| formula | theory | remark | electron barrier [eV] |
|---|---|---|---|
| Ta3B4/InGaP2 (001) Schottky junction | ML-r2SCAN with HSE06 band edges | this method failed a lab check | 0.84 |
| TaSi2 on AlGaN2(000-1) | ML-r2SCAN with HSE06 band edges | this method failed a lab check | 0.83 |
| V3Pt/AlGaN2 (000-1) Schottky junction | ML-r2SCAN with HSE06 band edges | this method failed a lab check | 1.97 |
| IrGe on diamond(001) | ML-r2SCAN with HSE06 band edges | this method failed a lab check | 4.75 |
| ZrPd3/GaN (0001) Schottky junction | ML-r2SCAN with HSE06 band edges | this method failed a lab check | 1.22 |
| YGa2/AlGaSb2 (001) Schottky junction | ML-r2SCAN with HSE06 band edges | this method failed a lab check | 0.33 |
| Sc3FeC4/AlAs (001) Schottky junction | ML-r2SCAN with HSE06 band edges | this method failed a lab check | 0.55 |
| ErAu2/AlGaN2 (000-1) Schottky junction | ML-r2SCAN with HSE06 band edges | this method failed a lab check; 4f levels left out | 2.02 |
| PtPb4/AlGaN2 (10-10) Schottky junction | ML-r2SCAN with HSE06 band edges | this method failed a lab check | 2.12 |
| ZrNi3/3C-SiC (100) Schottky junction | ML-r2SCAN with HSE06 band edges | this method failed a lab check | 0.61 |
| Nb3Sn/Si (110) Schottky junction, with segregated Y | ML-r2SCAN with HSE06 band edges | this method failed a lab check | 0.29 |
| Nb6C5/InP (100) Schottky junction | ML-r2SCAN with HSE06 band edges | this method failed a lab check | 0.24 |
| Gd3Si5 on AlN(0001) | ML-r2SCAN with HSE06 band edges | this method failed a lab check; 4f levels left out | 2.27 |
| PdSn4/InGaAs2 (110) Schottky junction | ML-r2SCAN with HSE06 band edges | this method failed a lab check | 0.07 |
| ZrW2/AlGaN2 (0001) Schottky junction | ML-r2SCAN with HSE06 band edges | this method failed a lab check | 1.10 |
| Ni3Si/InAlAs2 (001) Schottky junction | ML-r2SCAN with HSE06 band edges | this method failed a lab check | 0.62 |